In0.3125Al0.6875As/In0.875Ga0.125As0.5625P0.4375 on InP(001)
functional: ML-HSE06 with spin–orbit coupling
remark: this method failed a lab check
conduction-band edge of In0.875Ga0.125As0.5625P0.4375 above that of In0.3125Al0.6875As: -0.74 eV